Machine-learning estimates (not simulated directly).

crystal	symmetry	system	method	remark	result
largely disordered PtY on amorphous ZrO2	-	-	ML-r2SCAN	a learned potential made the glass; this method failed a lab check	effective work function 3.52 eV
Mo5Li22	Fdd2	Li and Mo on each other's sites, charge: 0	ML-r2SCAN	-	energy to exchange two nearby atoms 0.73 eV
Co8La16CaSr	C2/m	-	ML-r2SCAN	-	plasma frequency 1.89 eV
cubic MgS(100)/spinel MgSc2S4(110) interface	-	-	ML-r²SCAN+rVV10	this method failed a lab check	work of separation 0.46 J/m²
La0.5Bi0.5Al0.75Sc0.25O3/KTaxNb1−xO3 (x = 0.75) interface on a (001) PbSnO3 substrate	-	-	an ML model of a dielectric-dependent hybrid with spin–orbit coupling	this method failed a lab check	electron barrier from the first layer into the second -0.95 eV
monolayer ZrNCl in contact with TiN(100)	-	-	ML-r²SCAN+rVV10 with HSE06 band edges	this method failed a lab check	electron barrier -0.04 eV
P6/mmm AlB2(10-12) on Pnma Ba3GeO(010)	-	-	ML-r²SCAN+rVV10	this method failed a lab check	work of separation 1.50 J/m²
trigonal MgI2(0001)/cubic Mg3NF3(100) interface	-	-	ML-r²SCAN+rVV10	this method failed a lab check	work of separation 0.26 J/m²